Estimates, from a fitted model

# ML-estimated total thermal conductivity [W/(m K)]; ML-estimated Young's modulus [GPa]; ML-estimated volume per atom [Å^3]
In2Ru = 4.33 160 18.75
CsLiBrCl = 0.60 22 30.2
Cu2Zn0.9Cd0.1SnS4 = 3.68 77 20.2
Ge2H18C6S (C2/c, no. 15) = 2.30 11 10.36
AlSiTe3 = 1.24 40 29.3
Ba3MnF8 = 1.73 65 16.71
InTeSe = 0.74 36 29.8
RbTi1.02Sn0.98Se4 (Fd-3m, no. 227) = 0.53 28 29.1
Ta2Cu3BiSe7 = 1.14 47 23.3
Gd3CoB7 = 12.7 270 11.77
Ag0.85Rb0.15Tl2I3 = 0.224 21 35.6
Mn3Al2Pb3O12 (Ia-3d) = 2.16 150 11.99
AlAs0.94Sb0.06 = 31.4 100 23.1
Tb3H9PtO11 = 1.82 100 9.32
Co0.05Ni0.95 = 126 220 10.92
Pr2P3Ag5S10 (P21/c) = 0.52 50 21.5
YBS3 = 2.37 80 19.41
SeN3 = 3.12 17 16.84
Sb2SiO5 = 2.85 76 14.77
Ru0.75I0.25S1.92 = 7.3 170 17.49
BaNa2CuS3 = 0.99 49 23.3
HfPbSe2 = 6.5 54 25.3
CsAg9S5 = 0.240 36 21.4
Ag0.46Sb0.54 = 17.1 45 23.4